Approximate values from a learned model for real and hypothetical materials (not simulated directly)

With ML-r²SCAN+rVV10, we obtain for Ca(111) on RuO2(100) (rutile structure) (remark: this method failed a lab check) an ideal work of separation of 4.31 J/m².
With ML-r²SCAN+rVV10, we obtain for KAgRh2Se4 (space group Cmcm) a formation energy from the elements of -0.57 eV/atom.
Calculations on HgTiPt₆ intermetallic (space group #187) with ML-r²SCAN yield a bare plasma frequency ωpl of 3.75 eV.
Calculations on PdO₂ (palladium oxide) (space group #40) (at 300 K) with ML-r²SCAN yield a monoisotopic lattice thermal conductivity of 89 W/m·K.
With ML-r²SCAN+rVV10, we obtain for Ba5Na8Li12Se9O6 (space group P21/m) a predicted energy band gap of 3.07 eV.
Calculations on Bi₅Ag₂Nb₆CsO₂₆ (space group #8) with ML-r²SCAN yield a r2SCAN electronic dielectric constant of 6.46.
Calculations on the Sr-terminated orthorhombic perovskite-type SrHfO₃(010)–Cd(0001) interface with ML-r²SCAN+rVV10 with HSE06 band edges yield an electron injection barrier of 2.66 eV.
Calculations on Li₂Te(111) with a FePt(001) overlayer with ML-r²SCAN+rVV10 with HSE06 band edges (remark: this method failed a lab check) yield an electron injection barrier of 1.11 eV.
Calculations on YSbS₄ (space group #142) with ML-GW (G0W0@r²SCAN) yield a predicted energy band gap of 2.47 eV.
With ML-r²SCAN+rVV10 with HSE06 band edges, we obtain for 1L-MoSe₂ in contact with Bi(0001) (remark: this method failed a lab check) an electron injection barrier of 0.30 eV.
Calculations on Re in Pt at 850 K with ML-r²SCAN yield a ΔG_seg (bulk → GB) of 0.00 eV.
With ML-r²SCAN+U+rVV10, we obtain for TiV₂F₆ (titanium vanadium fluoride) (space group #162) a formation energy from the elements of -3.10 eV/atom.
Calculations on Li₇I₆H (space group #146) with ML-r²SCAN yield a G-modulus of 5.8 GPa.
With ML-r²SCAN, we obtain for Gd2Mn2O7 (space group Ima2) a static dielectric constant κ of 24.0.
Calculations on an isolated Au solute atom in Zn (space group #194) with ML-r²SCAN yield an impurity solution energy relative to its pure element of -0.10 eV.
Calculations on ZnO(101̄0) contacted by ZrNi₂Ga with ML-r²SCAN yield an interfacial energy σ of -1.21 J/m².
With ML-r²SCAN, we obtain for NiFe₂Mn₃Ti₂Hf₄ (space group #123) a G-modulus of 75 GPa.
With ML-HSE, we obtain for YN (yttrium nitride) (space group #156) a predicted energy band gap of 1.94 eV.
Calculations on C₁₄H₁₆CdN₂Cu₆Se (space group #15) with ML-r²SCAN+rVV10 yield a bulk modulus B of 25.1 GPa.
With ML-PBE0, we obtain for a Ga vacancy in Ga₂O₃ (gallium oxide) (space group #12) (remark: further charges may be stable) a (0/1−) CTL above the VBM of 2.22 eV.
With ML-r²SCAN+rVV10, we obtain for Im-3m Cr(110) on Fm-3m CaF2(111) (remark: this method failed a lab check) an ideal work of separation of 0.68 J/m².
With ML-r²SCAN, we obtain for the (010) surface plane of Au₃AgAlSc₄Mg₂ (space group #65) a WF of 3.46 eV.
With ML-r²SCAN, we obtain for TiW₂Mn intermetallic (space group #166) a formation energy from the elements of 0.01 eV/atom.
Calculations on MgScCl₄ (magnesium scandium chloride) (space group #163) with ML-HSE yield a predicted energy band gap of 1.10 eV.